formula & space group & system & method & result \\
\hline
Sr$_2$RhZn$_3$ & No. 99 & - & ML-r²SCAN & states at Fermi level with spin-orbit coupling 0.563 per eV per atom \\
Co$_3$Rh$_2$Pd$_4$ & No. 139 & - & ML-r²SCAN & least unscreened plasma energy over polarisations 5.15 eV \\
Be2Zn2CdFe2AgO8 & P-1 & at 300 K & ML-r²SCAN & lattice thermal conductivity in 100 nm grains 3.92 W/(m K) \\
SrAu$_2$Se$_4$ & No. 88 & - & ML-r²SCAN & electron polaron mass 0.85 m_e \\